Calculated results with some random noise added

formula; space group; case; theory; remark; result
wurtzite AlN; -; complex of Li replacing an Al atom and substitutional Zn on the Al sublattice; approximate HSE06; -; binding energy with the Fermi level at mid-gap -1.03 eV
monoclinic HfO2; -; Zr-on-Hf substitution and substitutional F on the O site side by side; approximate HSE06; -; energy gain upon F_O(+1) + Zr_Hf(0) → F_O–Zr_Hf(+1) 0 eV
HfZrO4; Pc; one Al atom in place of a host Zr atom immediately neighbouring a vacant O site, an ordered alloy; approximate HSE06; -; charge-conserving binding energy for Al_Zr(-1) + v_O(+2) → Al_Zr–v_O(+1) 0.8 eV
4H-SiC; -; C monovacancy paired with the Sc_Si substitutional defect at nearest-neighbour distance; approximate HSE06; -; binding energy (positive if they attract) (Fermi level at the valence band's top) 2.02 eV
corundum (Al2O3); -; N_O-V_O pair; approximate HSE06; -; binding energy associated with N_O(+1) + v_O(+2) → N_O–v_O(+3) 0.35 eV
Si-I; -; 1NN complex of the P_Si substitutional defect with Ge substituting for Si; approximate HSE06; -; E_B (neutral) 0.68 eV
β-Ga2O3; C2/m; C substituting for O immediately neighbouring the C_O substitutional defect; approximate HSE06; "C_O–C_O(+4) may not be converged; the host may rearrange around C_O–C_O(+4)"; binding energy (attraction positive) for C_O(0) + C_O(+4) → C_O–C_O(+4) 1.96 eV